Approximate values from a learned model for known or invented materials.

Calculations on CaYbSbBr (R3m) with ML-r2SCAN+rVV10 yield a plasma energy of 0.78 eV. Calculations on Co2Mn4Sc5Ge2C2 (P1) with ML-DFT (r2SCAN) yield a plasma energy of 1.41 eV. Calculations on Ti6Nb6La (P6/mmm) with ML-DFT (r2SCAN) yield a plasma energy of 2.88 eV. Calculations on Ga20Au11Rb (P4mm) with ML-r2SCAN+rVV10, from the Fermi surface yield a mean free-carrier plasma frequency ω_pl of 5.08 eV. Calculations on LiBaUTe3 (Cmcm) with ML-r2SCAN+rVV10 yield a plasma energy of 0.62 eV. Calculations on PdAu8Al6 (R-3) with ML-DFT (r2SCAN) yield a plasma energy of 5.39 eV. With ML-DFT (r2SCAN), we obtain for Rh2La5Sb (C2) a plasma energy of 1.70 eV. Calculations on AgGa2ZnScMgLa (I4/mmm) with ML-DFT (r2SCAN) yield a plasma energy of 3.54 eV.